At the ML-r2SCAN meta-GGA level, a neutral N-site vacancy in Zn16BGe15N32 (space group P1) (N-rich) shows a formation energy of 0.24 eV.
At the ML model of the study of adsorption in HSE06+D4 (starting from r²SCAN's structures) level, the (314) Sr9Sc2Sb3PbO19 surface (space group I4/mmm) shows an adsorption energy ΔE_H calculated with HSE06+D4 of -0.92 eV.
According to ML-r2SCAN meta-GGA, amorphous Ta66Y27Al7 oxynitride with 47% N (remark: a learned potential made the glass) has a static relative permittivity ε_r of 23.1.
At the ML-r²SCAN+rVV10 level, UMgLu2Li3TeSe3 (space group P4_2nm) shows a shear modulus G of 33.2 GPa.
At the ML-r²SCAN+rVV10 with HSE06 band edges level, N on O's site in P2O5 (space group Pnma) (in the growth that favours it most) (remark: further charges may be stable) shows an energy of defect formation with the Fermi level at the gap centre of 0.90 eV.
According to ML-r²SCAN+rVV10, a film of Ag (100) [Fm-3m] on CuAlS2 (101) [I-42d], coincidence cell 2 (remark: this method failed a lab check) has a work of separation W_sep of 0.97 J m⁻².
According to ML-r2SCAN meta-GGA, paired Pt-on-Rh and Rh-on-Pt antisites in PtRhNiMo (space group I-4m2) (charge: 0) has a site-exchange energy for two neighboring atoms of 0.15 eV.
According to ML-HSE06 hybrid DFT, CrV2Te3 (space group Cmcm) has an estimated energy band gap of 0.00 eV.
According to ML-r2SCAN meta-GGA, the GaAs (001)/ZrIr2 interface has an energy per unit interface area of 0.78 J m⁻².
At the ML-r2SCAN meta-GGA level, MnCaOSe (space group P-1) shows a hole effective mass m_p* of 4.0 m_e.
At the ML-r²SCAN+rVV10 level, the SiO2 (110) (rutile type)–Cd (0001) interface (remark: this method failed a lab check) shows a work of separation W_sep of 0.52 J m⁻².
According to ML-r2SCAN meta-GGA, a-Mo73B24C3 (at.%) (remark: a learned potential made the glass) has an energy of formation of 0.07 eV/atom.